Estimates, from a fitted model

For each compound: ML-estimated formation enthalpy [eV/atom]; ML-estimated Debye temperature [K]
MgNi2N: -0.31 423
Ag8GeO6: -0.51 196
BiS: -0.30 165
AlO3Rh (Pnma): -2.2 643
LiK2IGe: -0.79 182
Mg0.42Zn0.58O: -2.3 499
Mg3Te2: -0.75 230
TaIn2: -0.02 239
ZrSb (Fm-3m): -0.9 289
Sc0.4Zr0.6Cd: -0.28 268
KGaH2CO5: -1.7 402
Cd3Mo (Pm-3m): 0.17 258
Ba3Sb14: -0.46 162
CrPd (R-3m): -0.08 374
K2TiBr6: -1.7 146
CaScHBr4: -1.9 192
TiPt2Sn (Fm-3m): -0.77 188
Cu3Mo2: 0.10 371
CrIn2H2Br11: -0.8 130
Sm2CoF8: -3.7 364
AuSe2: -0.05 173
SmLuO3: -3.9 396
Mo7P3: -0.45 441
H8RuO8 (C2/c): -0.9 295